Surrogate-model predictions

Q: What does ML-estimated r²SCAN+rVV10 give for a film of marcasite-type CuSe2(010) on hexagonal AlB2(10-12)?
A: The ideal work of separation is 1.92 J/m2.

Q: What does ML-estimated r²SCAN+rVV10 give for a film of cubic YIr2(110) on rhombohedral Sb(0001)?
A: The ideal work of separation is 2.5 J/m2.

Q: What does ML-estimated r²SCAN+rVV10 give for Mo(110) on LaPO4(001) (remark: this method failed a lab check: a work of adhesion's change between two substrates)?
A: The ideal work of separation is 1.1 J/m2.

Task: estimate the ML-estimated r²SCAN+rVV10 result for Pa-3 CuS2(100) on Pm-3n V3Sn(100).
Answer: ideal work of separation 3.59 J/m2

Q: What does ML-estimated r²SCAN+rVV10 give for a film of A15 Cr3Si(110) on cubic SnF3(110) (remark: this method failed a lab check: work of separation)?
A: The ideal work of separation is 2.75 J/m2.

Q: What does ML-estimated r²SCAN+rVV10 give for a film of cubic SrF2(111) on tetragonal Th2N2Te(101)?
A: The ideal work of separation is 0.54 J/m2.

Task: estimate the ML-estimated r²SCAN+rVV10 result for a film of cubic HfB12(111) on rutile RuO2(101).
Answer: ideal work of separation 4.1 J/m2

Task: estimate the ML-estimated r²SCAN+rVV10 result for a film of cubic Si(100) on tetragonal HgI2(001).
Answer: ideal work of separation 1.14 J/m2

Task: estimate the ML-estimated r²SCAN+rVV10 result for a film of cubic LaSn3(100) on cubic V3Si(111).
Answer: ideal work of separation 3 J/m2

Q: What does ML-estimated r²SCAN+rVV10 give for a film of rock-salt TbAs(100) on antiperovskite K3OI(100) (remark: this method failed a lab check: work of separation)?
A: The ideal work of separation is 1.05 J/m2.

Task: estimate the ML-estimated r²SCAN+rVV10 result for a film of rhombohedral Ni3S2(10-11) on γ-Bi2MoO6(110) (remark: this method failed a lab check: work of separation).
Answer: ideal work of separation 0.76 J/m2

Q: What does ML-estimated r²SCAN+rVV10 give for Re(0001) on Hf-ended SrHfO3(101) (orthorhombic perovskite structure) (remark: this method failed a lab check: a work of adhesion's change between two substrates)?
A: The ideal work of separation is 1.52 J/m2.

Q: What does ML-estimated r²SCAN+rVV10 give for a film of cubic Ge(110) on rhombohedral SmSI(0001)?
A: The ideal work of separation is 0.22 J/m2.

Q: What does ML-estimated r²SCAN+rVV10 give for a film of α-Ta(110) on orthorhombic Ca2SnO4(101) (remark: this method failed a lab check: work of separation)?
A: The ideal work of separation is 2.35 J/m2.

Task: estimate the ML-estimated r²SCAN+rVV10 result for Sr(111) on Ti-ended Ti5Si3(10−11) (Mn5Si3 structure) (remark: this method has passed no lab check, and failed one on pairs that react).
Answer: ideal work of separation 1.75 J/m2

Q: What does ML-estimated r²SCAN+rVV10 give for a film of NiAs-type RhTe(10-10) on cubic ZrO2(110) (remark: this method failed a lab check: work of separation)?
A: The ideal work of separation is 0.43 J/m2.

Task: estimate the ML-estimated r²SCAN+rVV10 result for a film of marcasite-type CuSe2(101) on tetragonal AgGaSe2(101) (remark: this method failed a lab check: work of separation).
Answer: ideal work of separation 0.38 J/m2

Q: What does ML-estimated r²SCAN+rVV10 give for a film of hexagonal Ti(10-10) on half-Heusler YPtSb(110) (remark: this method failed a lab check: work of separation)?
A: The ideal work of separation is 2.93 J/m2.

Task: estimate the ML-estimated r²SCAN+rVV10 result for P2/c GdTaO4(001) on P63mc ZnO(10-10).
Answer: ideal work of separation 1.59 J/m2

Q: What does ML-estimated r²SCAN+rVV10 give for a film of hexagonal InGaO3(11-20) on tetragonal SnO(001)?
A: The ideal work of separation is 0.54 J/m2.

Task: estimate the ML-estimated r²SCAN+rVV10 result for Ti(0001) on TiSi(110) (FeB structure) (remark: this method has passed no lab check, and failed one on pairs that react).
Answer: ideal work of separation 3.85 J/m2

Q: What does ML-estimated r²SCAN+rVV10 give for a film of MoSi2-type TaNi2(112) on orthorhombic Cd2GeAs4(001) (remark: this method failed a lab check: work of separation)?
A: The ideal work of separation is 2.52 J/m2.

Q: What does ML-estimated r²SCAN+rVV10 give for P-3m1 Sb2Te(0001) on P-3m1 SrMg2N2(0001) (remark: this method failed a lab check: work of separation)?
A: The ideal work of separation is 0.5 J/m2.

Q: What does ML-estimated r²SCAN+rVV10 give for a film of hexagonal Pr(0001) on tetragonal Sr4As2O(001) (remark: this method failed a lab check: work of separation)?
A: The ideal work of separation is 0.95 J/m2.

Q: What does ML-estimated r²SCAN+rVV10 give for a film of face-centered cubic Ag(111) on tetragonal AgYTe2(001) (remark: this method failed a lab check: work of separation)?
A: The ideal work of separation is 0.85 J/m2.

Q: What does ML-estimated r²SCAN+rVV10 give for a film of L10 MnPt(001) on hexagonal MoSe2(0001) (remark: this method failed a lab check: work of separation)?
A: The ideal work of separation is 1.22 J/m2.

Task: estimate the ML-estimated r²SCAN+rVV10 result for P63/mmc Ta2GaC(0001) on P4/nmm ThOTe(001) (remark: this method failed a lab check: work of separation).
Answer: ideal work of separation 1.48 J/m2

Q: What does ML-estimated r²SCAN+rVV10 give for a film of orthorhombic W2C(101) on tetragonal CrO2(110)?
A: The ideal work of separation is 3.13 J/m2.

Task: estimate the ML-estimated r²SCAN+rVV10 result for a film of orthorhombic Cu2GeTe3(010) on cubic AlSb(100) (remark: this method failed a lab check: work of separation).
Answer: ideal work of separation 0.8 J/m2

Q: What does ML-estimated r²SCAN+rVV10 give for TiAl(101) on MgB-terminated MgB2(10−14) (remark: this method has passed no lab check, and failed one on pairs that react)?
A: The ideal work of separation is 2.74 J/m2.

Q: What does ML-estimated r²SCAN+rVV10 give for a film of orthorhombic Ru2Si(001) on hexagonal Nb2GaC(0001)?
A: The ideal work of separation is 5.15 J/m2.

Task: estimate the ML-estimated r²SCAN+rVV10 result for a film of hexagonal Zr5Ge3(10-10) on orthorhombic ZrGeTe4(010) (remark: this method failed a lab check: work of separation).
Answer: ideal work of separation 1.76 J/m2